Learned estimates of DFT results for real and hypothetical materials:

[ML-HSE06, on the structure from r2SCAN] LiCa2PuO6 (space group P4/m): electronic permittivity in HSE06 = 4.21
[ML-HSE] GeS2 (space group Ibam), (100) surface, from the bulk band edges: ionization energy = 6.99 eV
[ML-r²SCAN] MnTi2Te4 (space group C2/m): formation energy = -0.77 eV per atom
[ML-r2SCAN+D3] As12Si9Se47Te32 glass (remark: a learned potential made the glass): formation energy = -0.05 eV/atom
[ML-r2SCAN+rVV10] barium selenide (space group P3m1): shear modulus = 18.7 GPa
[ML-r²SCAN] Na3Zr2VSe6 (space group Pmmm), (001) surface: adsorption energy of CO by r2SCAN = -0.68 eV
[ML-HSE] CdFePSe (space group R3m), Mg_Fe (remark: further charges may be stable): transition level above valence band (0/-1) = 0.46 eV
[ML-HSE06+SOC] In0.25Ga0.75As0.75Sb0.25–InP heterointerface, coherently strained to (001)-oriented In0.375Al0.625As (remark: this method failed a lab check): electron barrier from the first layer into the second = 0.11 eV